# Approximate values from a learned model (not simulated directly)

Pd₃Si₂(012) surface (space group P2₁/m) by ML-DFT (r2SCAN) => surface energy 1.21 J/m²
ThHf₂Se₆(0001) surface (space group P3̄1m) by ML-DFT (r2SCAN) => surface energy 0.04 J/m²